Machine-learning estimates, not calculations

{"formula": "I41md NbP(001) on C2/m HgCdO2(100)", "xc": "ML-estimated r2SCAN+rVV10", "remark": "this method failed a lab check: work of separation", "work of separation [J/m2]": 3.5}
{"formula": "cubic HfN(100) on cubic CoAl(110)", "xc": "ML-estimated r2SCAN+rVV10", "work of separation [J/m2]": 2.8}